Approximate values: calculated results with some random noise added.

In this work, the valence band lineup (ZnS₀.₆₈₇₅Te₀.₃₁₂₅ measured from MgS₀.₉₃₇₅Te₀.₀₆₂₅) for ZnS0.6875Te0.3125/MgS0.9375Te0.0625 on GaAs(001) at the approximate HSE06 with spin–orbit coupling level is about 1.2 eV.
The table lists the approximate HSE06 with spin–orbit coupling valence band lineup (AlN measured from In₀.₀₆₂₅Al₀.₂₅Ga₀.₆₈₇₅N) for the AlN–In₀.₀₆₂₅Al₀.₂₅Ga₀.₆₈₇₅N heterointerface (substrate: AlN(0001)) (remark: this method failed a lab check: barrier for holes) as about -0.58 eV.
[approximate dielectric-dependent hybrid with spin–orbit coupling] The valence band lineup (β-Al₀.₂₅In₀.₂₅Ga₁.₅O₃ measured from β-Ga₂O₃) for β-Al0.25In0.25Ga1.5O3/β-Ga2O3 on β-Al0.25In0.25Ga1.5O3(001) (remark: this method failed a lab check: barrier for holes) is 0.06 eV.
Approximate HSE06 with spin–orbit coupling valence band lineup (Si measured from Si₀.₁₈₇₅Ge₀.₈₁₂₅) for the Si–Si₁₋ₓGeₓ (x = 0.8125) heterointerface (substrate: Si(110)): about -0.83 eV.
